Machine-learning estimates, not calculations

## orthorhombic Cr3C2(100)/cubic GaAs(100)
ML-r2SCAN+rVV10 results
remark: this method failed a lab check: work of separation
ideal work of separation: 2.91 J m⁻²